Output of a DFT surrogate (not first-principles results).

Task: estimate the ML-r2SCAN meta-GGA result for BiRuBaO6 [P312, trigonal].
Answer: highest longitudinal-optic mode frequency at the Brillouin zone centre 642 cm^-1

Task: estimate the ML-r2SCAN meta-GGA result for C13H9IN2O2 [P63/mmc].
Answer: ionic part of the relative permittivity 0.72

Task: estimate the ML-r2SCAN meta-GGA result for Zr7Mg2N2 [Fd-3m, cubic].
Answer: phonon free energy Fph(200 K) 24.0 meV per atom

Q: What does ML-r2SCAN+U give for FeBa2AsO6 [Fm-3m, cubic]?
A: The bulk modulus under hydrostatic loading is 165 GPa.

Q: What does ML-r2SCAN+U give for WFe7Sr12O28 [P4mm, tetragonal]?
A: The highest magnetic moment on any atom is 3.87 Bohr magnetons.

Q: What does ML-r2SCAN+U+rVV10 give for IrGaCl [P-3m1]?
A: The abs(P(EF)) is 7.3 %.

Task: estimate the ML-r2SCAN meta-GGA result for Tm5Nb4V2 [C2/m].
Answer: imaginary dielectric function ε2 (interband only) at 5 eV 7.10

Q: What does ML-r2SCAN+rVV10 shifted to the HSE06 gap give for VUMn3S6 [R-3c, rhombohedral]?
A: The nc(589 nm) is 3.49.

Task: estimate the ML-r2SCAN meta-GGA result for Mg2Y2Ni [P4/mbm, tetragonal].
Answer: Debye temperature (ΘD) 251 K

Q: What does ML-r2SCAN+rVV10 give for Ge4S3Se [Pm]?
A: The E-modulus is 58 GPa.

Q: What does ML-r2SCAN + SOC give for AlSi3N5 [Pna2_1, orthorhombic]?
A: The linear spin-splitting coefficient of the conduction band is 0.0449 eV Å.

Task: estimate the ML-r2SCAN + SOC result for TlLiS2 [R-3m, rhombohedral].
Answer: spin splitting ΔEVB 0.00 meV